Estimates for ideal, clean interfaces

1. Zr3O(10-11)/NdCd(110): ML-estimated r2SCAN+rVV10 interfacial work of separation 2.45 J/m²
2. Zr9S2(001)/ZnAl2S4(100): ML-estimated r2SCAN+rVV10 (remark: this method failed a lab check: work of separation) interfacial work of separation 2.99 J/m²
3. Cr2AlC(0001)/Ra(110): ML-estimated r2SCAN+rVV10 interfacial work of separation 1.71 J/m²
4. RuO2(101)/TlF(001): ML-estimated r2SCAN+rVV10 (remark: this method failed a lab check: work of separation) interfacial work of separation 0.71 J/m²
5. SrSi6N8(110)/Mg2SiO4(100): ML-estimated r2SCAN+rVV10 interfacial work of separation 2.02 J/m²
6. V5Si3(100)/CdTe(100): ML-estimated r2SCAN+rVV10 (remark: this method failed a lab check: work of separation) interfacial work of separation 2.17 J/m²
7. ScBO3(10-14)/Sr2SnS4(010): ML-estimated r2SCAN+rVV10 interfacial work of separation 0.56 J/m²
8. Al(111)/Ni3Ge(111): ML-estimated r2SCAN+rVV10 interfacial work of separation 3.31 J/m²
9. Pnnm NiSb2(110) on P63/mmc Be(0001): ML-estimated r2SCAN+rVV10 interfacial work of separation 2.12 J/m²
10. LaFeO3(100)/cubic CdSe(110): ML-estimated r2SCAN+rVV10 interfacial work of separation 0.69 J/m²
11. NbIr3(111)/ZrB2(0001): ML-estimated r2SCAN+rVV10 interfacial work of separation 6.06 J/m²
12. AuZn(100)/TaAs(103): ML-estimated r2SCAN+rVV10 interfacial work of separation 1.82 J/m²
13. rhombohedral LaAlO3(11-20)/RbHoO2(10-14): ML-estimated r2SCAN+rVV10 interfacial work of separation 1.09 J/m²
14. Hf5Al3N(10-10)/ilmenite-type CaSnO3(10-14): ML-estimated r2SCAN+rVV10 (remark: this method failed a lab check: work of separation) interfacial work of separation 2.42 J/m²
15. K(100)/Bi2TeO5(100): ML-estimated r2SCAN+rVV10 (remark: this method failed a lab check: work of separation) interfacial work of separation 0.57 J/m²
16. Hf3Ge(100)/Li(100): ML-estimated r2SCAN+rVV10 interfacial work of separation 1.9 J/m²
17. cubic CdSe(110)/ZnSnSb2(100): ML-estimated r2SCAN+rVV10 interfacial work of separation 0.48 J/m²
18. Cu(111)–diamond-structured C(001) interface: ML-estimated r2SCAN+rVV10 (remark: this method failed its lab check) interfacial work of separation 2.69 J/m²
19. ThSe(100)/Cd(10-11): ML-estimated r2SCAN+rVV10 interfacial work of separation 1.41 J/m²
20. HfTe3(001)/Nb3Au(100): ML-estimated r2SCAN+rVV10 interfacial work of separation 2.01 J/m²
21. Pm-3m TiRe(111) on P63/mmc AuSn(0001): ML-estimated r2SCAN+rVV10 interfacial work of separation 4.43 J/m²
22. Fm-3m VN(100) on Pnnm PtGe2(110): ML-estimated r2SCAN+rVV10 interfacial work of separation 1.17 J/m²
23. Bi4Se3(0001)/Sc2O2S(0001): ML-estimated r2SCAN+rVV10 (remark: this method failed a lab check: work of separation) interfacial work of separation 0.29 J/m²
24. Ti(0001)–Nb-terminated Nb2AlC(0001) interface: ML-estimated r2SCAN+rVV10 (remark: this method has passed no lab check, and failed one on pairs that react) interfacial work of separation 4.88 J/m²
25. Pt3Si(110)/Na2HgO2(110): ML-estimated r2SCAN+rVV10 (remark: this method failed a lab check: work of separation) interfacial work of separation 1.19 J/m²
26. Zr(10-10)/ferroelectric orthorhombic ZrO2(100): ML-estimated r2SCAN+rVV10 (remark: this method failed a lab check: work of separation) interfacial work of separation 2.5 J/m²
27. R-3m HgIn(10-14) on P42/nmc ZrO2(001): ML-estimated r2SCAN+rVV10 (remark: this method failed a lab check: work of separation) interfacial work of separation 0.48 J/m²
28. NiAs(10-10)/AlAs(110): ML-estimated r2SCAN+rVV10 (remark: this method failed a lab check: work of separation) interfacial work of separation 0.88 J/m²
29. BaNbO3(100)/CdSiAs2(110): ML-estimated r2SCAN+rVV10 (remark: this method failed a lab check: work of separation) interfacial work of separation 1.09 J/m²
30. Ta5Ge3(101)/W5Si3(101): ML-estimated r2SCAN+rVV10 interfacial work of separation 4.84 J/m²
31. P63/mmc Nb2AlC(0001) on C2/m ZnV2O6(001): ML-estimated r2SCAN+rVV10 (remark: this method failed a lab check: work of separation) interfacial work of separation 3.07 J/m²
32. TaNi3(010)/OsAl2(110): ML-estimated r2SCAN+rVV10 (remark: this method failed a lab check: work of separation) interfacial work of separation 4.43 J/m²